Rough figures, taken from calculations and perturbed at random

| Formula | Symmetry | Case | Theory | Remark | Result |
|---|---|---|---|---|---|
| zinc-blende GaSb | F-43m | Sb vacancy beside Si on the Sb site | approximate HSE06 | Si_Sb–v_Sb can rearrange into a lower defect; v_Sb can rearrange into a lower defect | pair binding energy at total charge 0 0.15 eV |
| cuprite Cu2O | - | 1NN complex of substitutional Cl on the O site with the H interstitial | approximate HSE06 | - | energy of the +2/+1 transition below the conduction band bottom 1.49 eV |
| wurtzite GaN | - | F at a site normally held by N and C substituting for Ga side by side | approximate HSE06 | - | complex binding energy, C_Ga(+1) + F_N(+2) → C_Ga–F_N(+3) 0.95 eV |
| beta-Ga2O3 | C2/m | nearest-neighbour configuration of the Ga monovacancy and substitutional Ca on the Ga site | approximate HSE06 | Ca_Ga–v_Ga(-3) may not be converged; Ca_Ga–v_Ga(-4) may not be converged; Ca_Ga–v_Ga can rearrange into a lower defect | ε(-3/-4) − E_V 2.97 eV |
| 2H-WS2 | P63/mmc | Cl_S-Mo_W complex | approximate HSE06 | - | binding energy for all-neutral constituents -0.11 eV |
| alpha-Al2O3 | - | Hf on Al's site next to N on O's site | approximate HSE06 | - | (+2/+1) level measured from the valence band maximum 0.88 eV |
| SnO2 | - | Ta on interstitial sites with charge +3, rutile | approximate r2SCAN | At the lowest form or the saddle a carrier is only weakly bound, and spreads over much of the supercell | migration barrier (within the (0 0 1) plane) 1.67 eV |
| Si | Fd-3m | mobile interstitial Ar with charge 0, diamond-cubic | approximate r2SCAN | - | kinetic barrier to long-range diffusion (in all three dimensions) 1.71 eV |
| hexagonal La2O3 | - | vacancy of La next to a vacancy of O | approximate HSE06 | - | transition level above valence band (-2/-3) 5.16 eV |
| zinc-blende SiGe | F-43m | substitutional P on the Ge site in the first coordination shell of a single As atom replacing Si, an ordered alloy | approximate HSE06 | As_Si–P_Ge can rearrange into a lower defect | binding energy of the complex formed via As_Si(+1) + P_Ge(+1) + e⁻ → As_Si–P_Ge(+1) -0.09 eV |
| CaF2 | - | +2 state of diffusing W interstitials, fluorite-type | approximate r2SCAN | 4 of the search's elastic bands or relaxations gave no result, which could hide a lower path; r2SCAN's barrier changed by -0.58 eV from the smaller supercell to the larger, so it may not be converged in the cell's size; The program warned of excitonic_instability at the lowest form or on the highest hop, so an electronic state may not be the lowest; At the highest saddle the closed shell isn't the lowest electronic state | long-range migration barrier (in all three dimensions) 3.65 eV |
| Ge-I | - | single H interstitial and a vacancy left by a missing Ge atom on neighbouring sites | approximate HSE06 | - | fixed-charge binding energy for v_Ge(-1) + H_i(-1) → v_Ge–H_i(-2) 2.02 eV |
| monoclinic HfO2 | P21/c | Sn on Hf's site next to Ta on Hf's site | approximate HSE06 | - | complex binding energy for total charge -1 0.47 eV |
| 2H-MoS2 | P63/mmc | Cl_S-P_S pair | approximate HSE06 | - | pair binding energy for a Fermi level at the valence band's top 0.26 eV |
| BN | P63/mmc | mobile interstitial Ni with charge 0, hexagonal | approximate r2SCAN | - | rate-limiting migration barrier (within the (0 0 1) plane) 0.17 eV |
| sphalerite ZnSe | - | Li in place of one Zn atom next to a missing Zn atom | approximate HSE06 | Li_Zn–v_Zn can rearrange into a lower defect | transition level above valence band (-2/-3) 1.15 eV |
| wurtzite AlN | - | C_N-H_i complex | approximate HSE06 | - | transition level above valence band (+1/0) 0.89 eV |
| SiC | F-43m | interstitial Pt atoms in charge state 0, 3C | approximate r2SCAN | - | migration energy (in all three dimensions) 1.91 eV |
| monoclinic ZrO2 | P21/c | C on O's site next to Sc on Zr's site | approximate HSE06 | C_O(+6) may not be converged | energy lowering upon pairing, C_O(+6) + Sc_Zr(-1) → C_O–Sc_Zr(+5) 1.84 eV |
| Rh | - | Pd on the Rh site paired with a Rh vacancy, fcc | approximate r2SCAN | - | migration enthalpy (in all three dimensions) 2.49 eV |
| β-Si3N4 | - | Li_i, q = +1 | approximate r2SCAN | - | long-range migration barrier (along [0 0 1]) 0.13 eV |
| orthorhombic Si2N2O | - | Al on Si's site next to N on O's site | approximate HSE06 | - | complex binding energy for total charge -1 -0.57 eV |
| tetragonal SrTiO3 | - | F on the O site beside Al substituting for Ti | approximate HSE06 | sensitive to the host's soft mode; the perfect host can distort, which the reference lacks | transition level above valence band (+1/0) 0.29 eV |
| rock-salt MgO | - | Sc substituting for Mg immediately neighbouring Ti substituting for Mg | approximate HSE06 | - | binding energy (positive if they attract) (Fermi level at the valence band's top) -0.68 eV |